Properties predicted by machine learning for possibly hypothetical materials (not simulated directly).

ML-DFT-r2SCAN run on Au3Mg (Cmcm, #63) finished: spectral reflectance R(λ) at 550 nm = 77 %
ML-DFT-r2SCAN run on MgZrSe2O6 (C2/m, #12) finished: formation energy with SOC = -2.1 eV atom⁻¹